Surrogate-model predictions

crystal, theory, remark, work of separation W_sep [J/m^2]
film of V(110) on Si-terminated CoSi(111) (FeSi type), ML-predicted r2SCAN+rVV10, "this method has passed no lab check, and failed one on pairs that react", 4.88
I4/mcm Zr2Ni(110) on P63/mcm Sc5Ge3(0001), ML-predicted r2SCAN+rVV10, -, 2.72
film of CaMoO4(001) on KPrO2(10-14), ML-predicted r2SCAN+rVV10, -, 0.85
P6/mmm TaB2(10-11) on Pnma FeB(110), ML-predicted r2SCAN+rVV10, -, 3.54
film of Re(0001) on BaPbO3(121), ML-predicted r2SCAN+rVV10, this method failed a lab check: work of separation, 3.46
film of Pt(100) on TeO3(01-12), ML-predicted r2SCAN+rVV10, this method failed a lab check: work of separation, 2.38
film of AlP(110) on SnTe(110), ML-predicted r2SCAN+rVV10, -, 0.47
P42/mnm CoGa3(001) on R-3c Zr3O(11-23), ML-predicted r2SCAN+rVV10, -, 3.39
film of V3Ge(100) on ScAlO3(100), ML-predicted r2SCAN+rVV10, this method failed a lab check: work of separation, 2.2
P63/mmc RhTe(10-10) on Fd-3m Fe3O4(110), ML-predicted r2SCAN+rVV10, -, 1.88
film of HfC(100) on Al(100), ML-predicted r2SCAN+rVV10, -, 2.23
film of Cr3C2(001) on MgIn2S4(100), ML-predicted r2SCAN+rVV10, this method failed a lab check: work of separation, 2.41